Machine-learning estimates, not calculations

formula & space group & system & theory & result \\
\hline
cuprite Cu$_{2}$O & - & P-for-Cu substitution next to a H interstitial & ML-predicted HSE06 & complex binding energy (energy released on pairing) for (P$_{\mathrm{Cu}}$–H$_{\mathrm{i}}$)[+] formed from P$_{\mathrm{Cu}}$[+] + H$_{\mathrm{i}}$[0] 1.36 eV \\
bixbyite In$_{2}$O$_{3}$ & - & Al-for-In substitution next to a vanadium interstitial & surrogate HSE06 & complex binding energy (energy released on pairing) for Fermi energy at mid-gap 0.59 eV \\
GaN & - & Y-for-Ga substitution next to a Fe interstitial & surrogate HSE06 & complex binding energy (energy released on pairing) for neutral pair from neutral constituents 0.29 eV \\
4H-SiC & - & Al-for-Si substitution next to a Pd-for-C substitution & ML-predicted HSE06 & complex binding energy (energy released on pairing) for Fermi energy at mid-gap 0.71 eV \\
Ge & - & F interstitial next to a Li interstitial & ML-estimated HSE06 & complex binding energy (energy released on pairing) for Fermi energy at mid-gap 0.55 eV \\
2H-MoS2 & P63/mmc & Si on Mo's site next to Ta on Mo's site & ML-predicted HSE06 & complex binding energy (energy released on pairing) for (Si$_{\mathrm{Mo}}$–Ta$_{\mathrm{Mo}}$)[3-] formed from Si$_{\mathrm{Mo}}$[2-] + Ta$_{\mathrm{Mo}}$[-] -0.85 eV \\
ZrHfO$_{4}$ & No. 7 & La-for-Hf substitution next to a Mg-for-Zr substitution, an ordered alloy & ML-predicted HSE06 & complex binding energy (energy released on pairing) for (La$_{\mathrm{Hf}}$–Mg$_{\mathrm{Zr}}$)[3-] formed from La$_{\mathrm{Hf}}$[-] + Mg$_{\mathrm{Zr}}$[2-] -0.17 eV \\
monoclinic ZrO2 & P21/c & As on O's site next to interstitial Co & ML-predicted HSE06 & complex binding energy (energy released on pairing) for neutral pair from neutral constituents 2.31 eV \\
hexagonal BN & - & As-for-N substitution next to a Ni interstitial & estimated HSE06 & complex binding energy (energy released on pairing) for Fermi energy at mid-gap 1.01 eV \\
monoclinic HfO2 & P21/c & La on Hf's site next to Se on O's site & surrogate HSE06 & complex binding energy (energy released on pairing) for Fermi energy at mid-gap 0.4 eV \\
HfSiO4 & I41/amd & Br on O's site next to interstitial H & ML-HSE06 & complex binding energy (energy released on pairing) for Fermi energy at the conduction band edge 0.05 eV \\
ZnO & - & In-for-Zn substitution next to a Si-for-O substitution & estimated HSE06 & complex binding energy (energy released on pairing) for (In$_{\mathrm{Zn}}$–Si$_{\mathrm{O}}$)[+] formed from In$_{\mathrm{Zn}}$[+] + Si$_{\mathrm{O}}$[0] 0.23 eV \\